According to ML-DFT (r2SCAN), K2TeS3 (P21/c) has an ε_elec from r2SCAN of 3.72.
At the ML-DFT (r2SCAN) level, Ti and V on each other's sites in TiV2Ir (Immm) (charge: 0) shows a total energy change on exchanging the positions of two nearby atoms of 0.41 eV.
According to ML-HSE06 + spin-orbit coupling, the Ga₀.₆₂₅Al₀.₃₇₅P/CdS interface grown on GaAs(001) (remark: this method failed a lab check) has a conduction band discontinuity ΔEc (positive if higher in CdS) of -0.65 eV.
According to ML-r2SCAN+rVV10, Yb4Y2SnBi9 (I-42m) has a modulus of rigidity (G) of 25.0 GPa.
At the ML-DFT (PBEsol) level, BaSrMg4Ge6Pt4 (R3m) shows a modulus of rigidity (G) of 35.1 GPa.
At the ML-DFT (r2SCAN) level, Pd and Sr on each other's sites in monoclinic NaSr₂Pd (C2/m) (charge: 0) shows a total energy change on exchanging the positions of two nearby atoms of 2.63 eV.
At the ML-r2SCAN+rVV10 level, orthorhombic GeS(001) deposited on delafossite CuCrO₂(11̄02) (remark: this method failed a lab check) shows an interfacial work of separation of 0.64 J m⁻².
According to ML-HSE06 + spin-orbit coupling, the Sn₀.₁₂₅Ge₀.₈₇₅/Ge₀.₂₅Si₀.₇₅ interface grown on Si₀.₅Ge₀.₅(001) (remark: this method failed a lab check) has a valence band discontinuity ΔEv (positive if higher in Ge₀.₈₇₅Sn₀.₁₂₅) of 0.93 eV.
At the ML-DFT (r2SCAN) level, monoclinic MgSeO₄ (magnesium selenate) (P2/m) (remark: without LO-TO splitting) shows a maximum zone-center phonon frequency (no LO-TO splitting) of 902 cm-1.
At the ML-hybrid DFT (HSE06) level, Cs9Sc3Tc6Ag3F32 (P4/nmm) shows a predicted band gap of 2.12 eV.
At the ML-DFT (r2SCAN) level, La and Th on each other's sites in trigonal LaThC (P3m1) (charge: 0) shows a total energy change on exchanging the positions of two nearby atoms of 0.02 eV.
At the ML-DD-RSH-CAM level, a H vacancy in trigonal RaBr₂·6H₂O (P321) (remark: further charges may be stable) shows a (1+/0) level relative to the valence band maximum of 2.13 eV.
According to ML-r2SCAN+rVV10, the (221) surface of GaZr4S8 (F-43m) has a work function φ of 4.59 eV.
According to ML-DFT (r2SCAN), melt-quenched amorphous S₄₅Si₃₆Ge₁₄Te₅ (remark: a learned potential made the glass) has a static relative permittivity εr of 8.3.
At the ML-r2SCAN, quasi-harmonic to first order level, cubic SrNi₃As₃ (Pm3̄n) shows a mean linear thermal expansion coefficient at 300 K from r2SCAN of 15.0 10⁻⁶/K.
At the ML-DFT (PBEsol) level, the (202̄1) surface of trigonal TaCr₃ReB₄ (P3̄m1) shows a surface formation energy of 3.37 J m⁻².
According to ML-DFT (r2SCAN), Te and Rh on each other's sites in monoclinic PdRhTe₄ (P2/m) (charge: 0) has a total energy change on exchanging the positions of two nearby atoms of 2.15 eV.
According to ML-DFT (r2SCAN), monoclinic Zr₂Cr₂SiB (C2/m) has a bulk modulus K of 137 GPa.
At the ML-DFT (r2SCAN) level, the a-SiO₂/a-HfO₂ interface with Ga–Ho oxide interlayer (cation ratio 75:25) (remark: a learned potential made the glass; this method failed a lab check; the HfO2 is largely crystalline) shows a threshold-voltage change (ΔVTH) of -0.020 V.
According to ML-DFT (r2SCAN), triclinic Sr₄Ge₁₅P₂O₂₇ (P1) has an ε_elec from r2SCAN of 3.69.
At the ML-r2SCAN+rVV10 level, melt-quenched amorphous SiO₂–TiO₂–B₂O₃ (68.4 mol% SiO₂, 26.3 mol% TiO₂, 5.3 mol% B₂O₃) (remark: a learned potential made the glass) shows a Young's modulus E of 59 GPa.
According to an ML model of the study of a defect (r2SCAN, against HSE06's band edges), interstitial P in trigonal KIrS₂ (P3̄m1) (remark: further charges may be stable) has a mid-gap defect formation energy in the most favourable chemical-potential limit of 3.85 eV.
According to ML-DFT (r2SCAN), triclinic BiHf₇O₁₆ (P1) has an εs of 23.9.
At the ML-DFT (r2SCAN) level, a neutral O vacancy in LiSrBO3 (P21/c) (O-rich) shows an E_form of 6.46 eV.
According to ML-DFT (r2SCAN), tetragonal Ti₂₅Mo₅Hf₂₉ (P4/m) has a modulus of rigidity (G) of 54 GPa.
At the ML-DFT (r2SCAN) level, Bi2Ga2Sc2O9 (Pbam) (remark: without LO-TO splitting) shows a maximum zone-center phonon frequency (no LO-TO splitting) of 794 cm-1.
At the ML-r2SCAN+rVV10 level, monolayer ZrS2 on TiC(100) shows an energy per unit area to separate the interface into unrelaxed slabs of 0.63 J m⁻².
At the ML-r2SCAN+rVV10 with HSE06 band edges level, orthorhombic MgB₄(100) covered by hexagonal C(0001) (remark: this method failed a lab check) shows an electron Schottky barrier of 1.32 eV.
According to ML-DFT (r2SCAN), a-Mg₆₉B₁₉Ni₁₂ (remark: a learned potential made the glass; the modulus is about 15% above a fully relaxed glass's) has a Young's modulus E of 52.4 GPa.
At the ML-RPBE level, the (111) surface of Y5Sc5Si6 (Amm2) shows a RPBE adsorption energy of H of -1.10 eV.
According to ML-DFT (r2SCAN), tetragonal CaZr(VO₄)₂ (I4̄m2) (at 300 kelvin) has an isotopically pure κph of 5.6 W/(m·K).
At the ML-DFT (r2SCAN) level, triclinic Ba₃Ra₃Sc₂H₁₈ (P1̄) shows an E_f of -0.57 eV atom⁻¹.